Compound & Method & Result \\
\hline
tetragonal zirconium silicon selenide (001)/face-centered cubic platinum(100) interface & ML-r2SCAN+rVV10 & ΔΦ (ZrSiSe relative to Pt) -0.92 eV \\
tetragonal trinickel phosphide (100)/orthorhombic titanium monosilicide (210) interface, coincidence cell 4 & ML-r2SCAN+rVV10 & ΔΦ (Ni3P relative to TiSi) 0.35 eV \\
Fm-3m Co2FeAl(110) on Pnma Ni2Si(001) & ML-r2SCAN+rVV10 & ΔΦ (Co2FeAl relative to Ni2Si) 0.07 eV \\
delafossite PtCoO2(01-12)/hexagonal Ti2AlC(0001) interface & ML-r2SCAN+rVV10 & ΔΦ (PtCoO2 relative to Ti2AlC) 0.27 eV \\
cubic Ba3SnO(110)/cubic lanthanum dihydride (111) interface & ML-r2SCAN+rVV10 & ΔΦ (Ba3SnO relative to LaH2) -0.73 eV \\
Fm-3m Al(111) on Pm-3m TmTl(100), fit 3 & ML-r2SCAN+rVV10 & ΔΦ (Al relative to TmTl) 0.58 eV \\
cubic Laves phase YPt2(100)/cubic ScPd3(100) interface & ML-r2SCAN+rVV10 & ΔΦ (YPt2 relative to ScPd3) -0.42 eV \\
hexagonal strontium(10-11)/tetragonal Hf5Te4(110) interface & ML-r2SCAN+rVV10 & ΔΦ (Sr relative to Hf5Te4) -0.85 eV \\